{"compound": "YNb₂N₂", "space_group": "Immm", "method": "ML-r2SCAN", "room-temperature resistivity [uOhm cm]": 25.6}
{"compound": "Fddd TiGe2(010) on P3121 AlPO4(0001)", "method": "ML-r2SCAN+rVV10 with HSE06 band edges", "remark": "this method failed a lab check", "Schottky barrier height for electrons [eV]": 3.45}